Within ML-r²SCAN, ScGaO3 [P2/m] is found to have a bulk modulus B0 of 168 GPa.

Within ML-r²SCAN, Sr4TaNb2VO12 [P4mm] is found to have a plasma energy ħω_p of 2.1 eV.

Within ML-r²SCAN, Sr2IrMgC [P4/mmm] is found to have an estimated bandgap energy of 0.0 eV.

Within ML-r2SCAN+U, Ti2CoO4 [Pnma] (remark: without LO-TO splitting) is found to have a highest phonon wavenumber at q = 0 (without LO–TO splitting) of 685 cm-1.

Within ML-r2SCAN+rVV10, V3Sn(110) [Pm-3n] on a TmTl(110) [Pm-3m] substrate (remark: this method failed a lab check) is found to have an ideal work of separation of 3.2 J/m2.

Te6Ru6MoAl(01-12) surface [R-3] was studied in ML-r²SCAN, where its vacuum work function equals 4.7 eV.

ScTl3In2Hg3Cl6 [P3] was studied in ML-r2SCAN+rVV10, where its me* equals 0.4 m₀.

Within ML-r2SCAN+rVV10, Ca2PI(10-11) [R-3m] on a ZnSe(110) [F-43m] substrate (remark: this method failed a lab check) is found to have an ideal work of separation of 0.4 J/m2.

Within ML-r²SCAN, Ba2GaNbO6 [Fm-3m] is found to have an estimated bandgap energy of 3.8 eV.

Within ML-RPBE, La3Ag2Pd4(11-1) surface [C2/m] is found to have a carbon adsorption energy calculated with the RPBE functional of 3.0 eV.

Within ML-r²SCAN, amorphous Ge42As18Se40 (at.%) (remark: a learned potential made the glass) is found to have an ε(0) of 18.

Ga2O3(100) [C2/m] covered by CaSnO3(01-12) [R-3] was studied in ML-r2SCAN+rVV10 with HSE06 band edges, where its valence-band offset (CaSnO3 minus Ga2O3) equals 0.0 eV.